Estimated by a model fitted to DFT

TiRu(110) [Pm-3m]/Ti3B4(001) [Immm] interface by surrogate r2SCAN+rVV10 -> work of separation 3.72 J/m²
Nb2Se9(001) [P-1]/CdGeAs2(100) [I-42d] interface by surrogate r2SCAN+rVV10 -> work of separation 0.45 J/m²
Pm-3n Nb3Sn(111) on Fm-3m PbSe(111) by surrogate r2SCAN+rVV10 (remark: this method failed a lab check: work of separation) -> work of separation 2.02 J/m²
MgO(100) [Fm-3m]/FeSe2(101) [Pnnm] interface by surrogate r2SCAN+rVV10 -> work of separation 0.45 J/m²
Mo3Si(111) [Pm-3n]/Th(100) [Fm-3m] interface by surrogate r2SCAN+rVV10 -> work of separation 3.55 J/m²
Mo3Ga(111) [Pm-3n]/PrB6(111) [Pm-3m] interface by surrogate r2SCAN+rVV10 -> work of separation 2.99 J/m²
Al(001)/fluorite-structured CdF2(110) interface by surrogate r2SCAN+rVV10 (remark: this method failed a lab check: a work of adhesion's change between two substrates) -> work of separation 1.25 J/m²
Zr5Si3(0001) [P6_3/mcm]/TlErS2(0001) [R-3m] interface by surrogate r2SCAN+rVV10 (remark: this method failed a lab check: work of separation) -> work of separation 1.59 J/m²
Os(0001)/TiO2(101) (rutile type) interface by surrogate r2SCAN+rVV10 (remark: this method failed a lab check: a work of adhesion's change between two substrates) -> work of separation 1.63 J/m²
Fm-3m Al(110) on I4/mmm WSi2(101) by surrogate r2SCAN+rVV10 -> work of separation 2.24 J/m²
Os(0001) on Mo2N(101) (anti-anatase structure) by surrogate r2SCAN+rVV10 (remark: this method has passed no lab check, and failed one on pairs that react) -> work of separation 4.53 J/m²
Rh(110) [Fm-3m]/Nb3S4(10-10) [P6_3/m] interface by surrogate r2SCAN+rVV10 -> work of separation 2.63 J/m²